Estimates, from a fitted model

Columns: ML-estimated shear modulus [gigapascals]; ML-estimated enthalpy of formation [eV/atom]; ML-estimated melting temperature [kelvin]; ML-estimated bulk modulus B [GPa]
Er5Ti3Ni16As12 = 59 -0.78 1536 143
Sr2YTa0.9Sb0.1O6 = 77 -3.45 2815 147
hexagonal HfSbFe (P6_3/mmc, #194) = 63 -0.49 1775 126
ZrAlW = 82 -0.33 2057 161
Zr2.57Sn0.43Ru2 = 67 -0.66 1979 169
PtF2 (platinum(II) fluoride) = 24.1 -1.22 1049 106
CsBa6Li2Al2Sb7 = 17.9 -0.97 1375 30.2
CoSi3 = 83 -0.19 1274 139